* lanthanum aluminate/lanthanum gallate heterojunction on SrTiO3(001): an ML model of a dielectric-dependent hybrid+SOC (remark: this method failed a lab check) conduction band step from the first layer to the second layer 0.2 eV
* In2O3 [Pbcn], As on O's site: ML-r2SCAN with HSE06 band edges (remark: further charges may be stable) ε(0/-) − E_v 2.4 eV
* Ge2InTaN4 [Pmn21], (010) surface, from the bulk band edges: ML-DFT (r2SCAN) VBM depth below vacuum 5.0 eV
* ZrBa2O4 [#139], interstitial Br atom (Br_i): an ML model of the study of a defect (r2SCAN, against HSE06's band edges) (remark: further charges may be stable) energy of formation of the defect with the Fermi energy at the gap centre, in the growth limit that favours it 4.1 eV
* Fm-3m VH2(110) on Fm-3m MgO(100): ML-r2SCAN+rVV10 with HSE06 band edges (remark: this method failed a lab check) φ_Bn 2.8 eV
* MgBiSe3 in bilayer form: ML-r2SCAN+rVV10 (remark: this method failed a lab check) separation energy per unit area 0.32 J/m^2
* Im-3m W(110) on Immm Na2PtO2(001): ML-r2SCAN+rVV10 (remark: this method failed a lab check) work of separation per unit area 0.8 J/m^2
* film of zinc (0001) on indium oxide (110) (bixbyite type): ML-r2SCAN+rVV10 (remark: this method failed a lab check) interface separation energy 1.2 J/m^2
* Ca3Pd7Ga4 [C2/m], (10-1) surface: ML-RPBE ΔE_N (RPBE) 0.6 eV
* VTiN2 [#123]: ML-DFT (r2SCAN) mean linear CTE at 300 K 7 ppm/K
* Y6TeAs4Se [#187]: ML-r2SCAN+rVV10 G-modulus 53 GPa
* non-crystalline Ge5Sb23Se72: ML-r2SCAN with HSE06's shift (remark: a learned potential made the glass; this method failed a lab check) estimated optical band gap (Tauc) 1.3 eV
* Ga3LiNa2SbTe6As3 [#2]: ML-r2SCAN+rVV10 estimated VBM–CBM gap 1.2 eV
* orthorhombic CsS (010) on top of ferroelectric orthorhombic hafnium oxide (100): ML-r2SCAN+rVV10 with HSE06 band edges valence band step from the substrate to the film 2.8 eV
* hcp thallium (0001) contact on tetragonal XeIF7 (001): ML-r2SCAN+rVV10 with HSE06 band edges (remark: this method failed a lab check) φ_Bn 1.1 eV
* K2CoCr4O14·2H2O [#2]: ML-r2SCAN+U and HSE06 static dielectric constant ε_0 6.0
* SrCuTi2O6 [Amm2], (100) surface: ML-r2SCAN+rVV10 VBM depth below vacuum 5.1 eV
* In5PdTb (112) [#123]: an ML model of the study of adsorption in HSE06 (starting from r2SCAN+rVV10's structures) sulfur adsorption energy calculated with the HSE06 hybrid functional -1.3 eV
* Cd3MgS4 [#38], Cd self-interstitial (Cd_i): ML-hybrid DFT (HSE06) (remark: further charges may be stable) ε(+/0) − E_v 2.4 eV
* amorphous Ag16Ge8Te76: ML-r2SCAN+rVV10 (remark: a learned potential made the glass) mass density 6.3 g cm⁻³
* Ti2CaN3 (011) [#71]: an ML model of the study of adsorption in HSE06+D4 (starting from r2SCAN's structures) E_ads of OH (HSE06+D4) -1.9 eV
* amorphous Ga54Ce27Al19 oxide: an ML model of a learned potential mass density 4.0 g cm⁻³
* MnNiCu2O4 [#10], for T = 300 K: ML-r2SCAN+U lattice thermal conductivity without isotope scattering 26 W/m·K
* Be2PoS [I-42d]: ML-DFT (r2SCAN) high-frequency dielectric constant ε_∞ (r2SCAN) 7.0
* C6H5ON2Cl [P21/c]: ML-r2SCAN+rVV10 enthalpy of formation -0.2 eV atom⁻¹
* GeSiSb2As2 [#62]: ML-DFT (r2SCAN) static dielectric constant ε_0 13
* monolayer GeSe on Mo(110): ML-r2SCAN+rVV10 with HSE06 band edges (remark: this method failed a lab check) φ_Bn 1.0 eV
* non-crystalline Si19Sb7Te74: ML-hybrid DFT (HSE06) (remark: a learned potential made the glass) estimated band gap (tail states excluded) 1.5 eV
* GaP/In0.0625Al0.1875Ga0.75As0.875Sb0.125 on GaP(001): ML-HSE06+SOC (remark: this method failed a lab check) conduction band step from the first layer to the second layer -0.2 eV
* non-crystalline Ge10As22Te22Se46: ML-r2SCAN+D3 (remark: a learned potential made the glass) estimated band gap (tail states excluded) 1.4 eV
* ZnSiSb2 [I-42d], (101) surface: an ML model of the study of adsorption in HSE06 (starting from r2SCAN's structures) sulfur adsorption energy calculated with the HSE06 hybrid functional -0.8 eV
* MnRb2GeO4 [#7]: ML-DFT (r2SCAN) (remark: without LO-TO splitting) maximum zone-center phonon frequency (no LO-TO splitting) 796 cm-1